ML estimates (not simulated directly).

InHgGaTiO6 (Pc, No. 7) by ML-r²SCANh => static dielectric constant 35.4